# A fitted model's guesses for known or invented materials

[ML-r²SCAN+rVV10 with HSE06 band edges] 1L lead iodide/titanium diselenide (remark: this method failed a lab check): electron barrier = 1.26 eV
[ML-r²SCAN+rVV10 with HSE06 band edges] 1L hafnium disulfide/nickel(100) (remark: this method failed a lab check): electron barrier = 0.43 eV